amorphous B0.63P0.16Si0.15Zn0.06O1.7 / ML-r²SCAN (remark: a learned potential made the glass) / static dielectric constant: 4.1
Cr2SiO8 (space group P-3), Cr vacancy hopping, ion charge: 3, path: the easiest / ML-HSE06 on a learned potential's paths / migration barrier: 2.1 eV
molybdenum trioxide (space group P2_1/m), H interstitial / ML-HSE06 (remark: further charges may be stable) / transition level above valence band (0/-1): 3.3 eV
AmSb5Rh2O15 (space group Cmc2_1) / ML-r2SCAN+U / mean linear thermal expansion at 300 K: 5 ppm/K
amorphous As72Ta28 oxide / an ML model of a learned potential / density: 4.6 g/cm³
AgAl–a-Al2O3 interface, with 2 O/nm² at the interface / ML-r²SCAN (remark: a learned potential made the glass) / unrelaxed work of separation: 2.2 J/m²
1L zirconium diselenide/Ta2Se / ML-r2SCAN+rVV10 / unrelaxed work of separation: 0.4 J/m²
Ba3Hf9AsN13 (space group P6_3/mmc), temperature: 300 / ML-r2SCAN+rVV10 / mean lattice thermal conductivity with one isotope of each element at 300 K by the Boltzmann equation in r2SCAN: 7 W/(m K)
Li4Ni3Rh3S4 (space group I4/mmm) / ML-r²SCAN / phonon-limited resistivity at 300 K: 41 μΩ cm
monoclinic tantalum pentoxide (100) with a cubic HfRu (110) overlayer / ML-r2SCAN+rVV10 with HSE06 band edges (remark: this method failed a lab check) / electron barrier: 0.6 eV
amorphous Si89Mg11 oxynitride with 18% N / ML-r²SCAN (remark: a learned potential made the glass) / formation energy: -2.5 eV/atom
carbon (space group P6_3/mmc), titanium dissolved at low concentration / ML-r2SCAN+rVV10 / heat of solution from its element: 4.5 eV
hexagonal molybdenum ditelluride (0001) grown on hexagonal tungsten diselenide (0001) / ML-r2SCAN+rVV10 with HSE06 band edges / valence offset (film less substrate): 0.0 eV
silicon (111) contacted by titanium carbide, with interfacial Mg / ML-r²SCAN / interface energy: 0.7 J/m²
amorphous As0.34S0.29Te0.22Se0.15 / ML-r2SCAN with HSE06's shift (remark: a learned potential made the glass; this method failed a lab check) / predicted Tauc gap: 1.2 eV
Lu6TeO12 (space group R-3) / ML-HSE06 / predicted band gap: 4.6 eV
amorphous Fe53H47 oxynitride with 26% N / ML-r2SCAN+rVV10 (remark: a learned potential made the glass) / density: 4.4 g/cm³
SrRu2O6 (space group P-31m), (10-11) slab, from the bulk band edges / ML-HSE06 / ionization energy: 7.0 eV
monolayer BiOI on Pt(100) / ML-r2SCAN+rVV10 / unrelaxed work of separation: 1.0 J/m²
Ni2W(SN)8 (space group I4/mcm), Ni_W + W_Ni antisite pair, charge: 0 / ML-r²SCAN / energy to exchange two nearby atoms: 3.0 eV
La3GeS2 (space group Immm) / ML-r2SCAN+rVV10 / predicted band gap: 0.0 eV
ordered Al0.75Ga0.25 (space group Pm-3m) / ML-PBEsol / phonon-limited resistivity at 300 K: 4.4 μΩ cm
1L indium monoselenide/copper (110) / ML-r2SCAN+rVV10 / unrelaxed work of separation: 0.9 J/m²
Sr2ScNdO5 (space group P6_3/mmc), (10-12) slab / ML-r²SCAN (remark: 4f levels left out) / ionization energy: 4.0 eV